Properties predicted by machine learning for possibly hypothetical materials (not simulated directly).

We ran ML-r2SCAN on Hf3Pt2Ga4 in C2/m and found that its states at the Fermi level is 0.375 per eV per atom.
We ran ML-r2SCAN on PtIr2AgZrY3 in C2/m, #12 and found that its states at the Fermi level is 0.552 per eV per atom.
When SnAlNb14 in Cmmm, #65 is calculated with ML-r2SCAN, the states at the Fermi level is 1.00 per eV per atom.
When SrCuRh2 in Fm-3m is calculated with ML-r2SCAN, the states at the Fermi level is 0.87 per eV per atom.
We ran ML-r2SCAN on BiSc5Sb4Te3Se5 in F222, #22 and found that its states at the Fermi level is 0.104 per eV per atom.
We ran ML-r2SCAN on Y5TcP3 in P63/mcm and found that its states at the Fermi level is 0.537 per eV per atom.
We ran ML-r2SCAN on Te2Pd3Ga4Al in P-4m2 and found that its states at the Fermi level is 0.362 per eV per atom.
We ran ML-r2SCAN on SnAgPt6 in P4/mmm, #123 and found that its states at the Fermi level is 0.91 per eV per atom.
We ran ML-r2SCAN on AuAc4Se8 in P4/mmm and found that its states at the Fermi level is 0.098 per eV per atom.
We ran ML-r2SCAN on Ir4Ca3Si4 in Immm, #71 and found that its states at the Fermi level is 0.355 per eV per atom.
When MgPt3Y2Ge4 in P-4m2, #115 is calculated with ML-r2SCAN, the states at the Fermi level is 0.328 per eV per atom.
We ran ML-r2SCAN on GaMn4Ta in F-43m, #216 and found that its states at the Fermi level is 0.76 per eV per atom.
We ran ML-r2SCAN+rVV10 on In2SrAs in P222, #16 and found that its states at the Fermi level is 0.213 per eV per atom.
We ran ML-r2SCAN on Ca22Zr in Fd-3m, #227 and found that its states at the Fermi level is 0.97 per eV per atom.
We ran ML-r2SCAN on LiPdIn4 in I4/mcm and found that its states at the Fermi level is 0.338 per eV per atom.
When MgRuGe4 in I4/mcm is calculated with ML-r2SCAN, the states at the Fermi level is 0.142 per eV per atom.